According to ML-r²SCAN, triclinic HfSn(BO3)2 (No. 2) has a hole mass of 2.21 m_e.

At the ML-HSE06 with spin-orbit coupling where it matters, averaged at 300 K, over all directions level, tetragonal BaF2Te4 (No. 141) shows an avg. mh* at the HSE06 level of 0.43 m_e.

According to ML-r2SCAN+U, monoclinic SrGe2ZrO7 (No. 5) has a hole mass of 3.4 m_e.

According to ML-r2SCAN+rVV10, tetragonal K7O2BrCl2 (No. 139) has a hole mass of 1.76 m_e.

According to ML-HSE06 + SOC, tetragonal Cs3Li9Pt8Se16 (No. 127) has a hole mass of 1.85 m_e.

At the ML-r²SCAN level, triclinic GdLuSc4WO12 (No. 2) shows a hole mass of 4.3 m_e.

At the ML-r2SCAN+rVV10 level, monoclinic Cs2KInBr4 (No. 10) shows a hole mass of 3.3 m_e.

According to ML-r2SCAN+rVV10, trigonal Cs3Mn2Sn3Br9Cl4 (No. 162) has a hole mass of 0.90 m_e.

According to ML-r2SCAN+rVV10, tetragonal CsKSeO4 (No. 82) has a hole mass of 14.3 m_e.

According to ML-r2SCAN+rVV10, monoclinic CsK3Sn4Bi4 (No. 14) has a hole mass of 0.81 m_e.

According to ML-r2SCAN+U+rVV10, tetragonal Tl2ScBr4 (No. 123) has a hole mass of 2.17 m_e.

At the ML-r²SCAN level, orthorhombic Na2ZnBr4 (No. 62) shows a hole mass of 2.76 m_e.

At the ML-r2SCAN+rVV10 level, C8H19ClGaN (Cc) shows a hole mass of 12.7 m_e.

At the ML-r2SCAN+rVV10 level, monoclinic BaCuNpSe3 (No. 11) shows a hole mass of 1.52 m_e.

At the ML-r2SCAN+U level, monoclinic HfTi2Cl5O (No. 14) shows a hole mass of 13.1 m_e.

According to ML-r²SCAN, orthorhombic Ba2TaO3N (No. 71) has a hole mass of 0.45 m_e.